Values estimated by a neural network for real and hypothetical materials (not first-principles results).

formula	functional	remark	electron barrier [eV]
interface between AuGa and diamond(001)	ML-r2SCAN with HSE06 band edges	this method failed a lab check	4.65